Estimates only: a machine-learned model predicted what each named method would give, and no value below is a calculation or measurement. Some random noise has been added.

Going by ML-estimated HSE06, the total binding energy (neutral cluster relative to all its separate neutral parts, positive if bound) for the vacancy-centred BeCV cluster in germanium should be 0.7 eV.
Here the neutral-pair binding energy for Cd substituting for Ge and the W-on-Si substitution in adjacent positions in the SiGe lattice is given by ML-estimated HSE06 as 0.1 eV.
Checked the ML-estimated HSE06 binding energy (neutral pair relative to its separate neutral parts, positive if bound) for a defect pair in Ge (Fd-3m) with a substitutional Sn atom next to an interstitial Ti atom and got about 0.13 eV.
The entry for a pair of adjacent defects in germanium comprising the Re_Ge substitutional defect and Y on the Ge sublattice records the ML-estimated HSE06 binding energy (separated minus paired, all defects neutral) as 1.7 eV.
According to ML-estimated HSE06, the binding energy (separated minus paired, all defects neutral) for B on the Ge sublattice immediately neighbouring substitutional Zn on the Ge site in Ge equals about 0.0 eV.
Based on ML-estimated HSE06, the pair binding strength (energy by which the neutral pair lies below its separate neutral constituents) for a substitutional Ca atom adjacent to an interstitial N atom in silicon is estimated at 2.5 eV.
The defect-pair binding energy obtained with ML-estimated HSE06 for Pd at an interstitial site paired with the Fe_Ge substitutional defect at nearest-neighbour distance in germanium (remark: all defects neutral) is 1.5 eV.
For a vacancy with three Mg and one Al on neighbouring lattice sites in silicon, the overall cluster binding energy (all species neutral, positive when more stable than the fully separated parts) expected from ML-estimated HSE06 is 6.2 eV.
We report the ML-estimated HSE06 defect-defect binding energy for the first-neighbour pair formed by the Zn-on-Si substitution and Sb occupying one Si site in SiGe, ordered as zinc blende (the real alloy is random) (remark: all defects neutral) as 1.4 eV.
ML-estimated HSE06 pair binding energy for a complex of a substitutional Zr atom and an extra Nb atom between lattice sites at nearest-neighbour separation in silicon (remark: all defects neutral): 1.55 eV.
With ML-estimated HSE06, the pair stabilization energy (energy saved by combining two neutral defects into a neutral complex) for B at an interstitial site in the first coordination shell of Cu substituting for Ge in germanium is about 2.7 eV.
In the ML-estimated HSE06 description of the nearest-neighbour pair of a single S interstitial and P at a site normally held by Ge in SiGe, the binding energy (drop in energy from two distant neutral defects to one neutral pair) is 0.9 eV.
Here the interstitial binding energy (relative to the existing neutral cluster and a distant neutral interstitial, positive if bound) for the complex formed when one vanadium atom in an interstitial position joins a vacancy with three Ga on neighbouring lattice sites in germanium is given by ML-estimated HSE06 as about 2.1 eV.
According to ML-estimated HSE06, the attachment energy (one extra neutral interstitial joining a neutral cluster, positive if bound) for the vacancy-centred Bi4V cluster in germanium after capturing the Nb_i defect equals 1.0 eV.
In the ML-estimated HSE06 description of an extra Mn atom between lattice sites in the first coordination shell of a single Ag interstitial in germanium, the pair binding energy (neutral charge states, negative if unbound) is 0.5 eV.
Entry for interstitial Na directly beside Ta at a site normally held by Ge in Ge (Fd-3m): ML-estimated HSE06 pair stabilization energy (energy saved by combining two neutral defects into a neutral complex) = 1.0 eV.
The ML-estimated HSE06 result for the defect-pair binding energy of Be occupying one Si site immediately neighbouring the Ru_Si substitutional defect in SiGe, ordered as zinc blende (the real alloy is random) (remark: all defects neutral) is 0.34 eV.
[ML-estimated HSE06] The sequential binding energy (energy with which the preformed neutral cluster holds one further neutral interstitial) for the F_i defect bound to a monovacancy with three Sb substituted in its first shell in Si (Fd-3m) is about 2.6 eV.
